Surrogate-model predictions

crystal, functional, remark, ideal work of separation [J/m²]
calcium(111)/α-MoB-structured molybdenum monoboride (112), surrogate r²SCAN+rVV10, "this method has passed no lab check, and failed one on pairs that react", 2.74
body-centered cubic vanadium(110)/cubic scandium trialuminide (100) interface, surrogate r²SCAN+rVV10, -, 3.78
Im-3m Na(110) on Pm-3m Cu3Au(100), surrogate r²SCAN+rVV10, -, 1.46
tetragonal dihafnium silicide (101)/cubic vanadium dihydride (111) interface, surrogate r²SCAN+rVV10, -, 2.72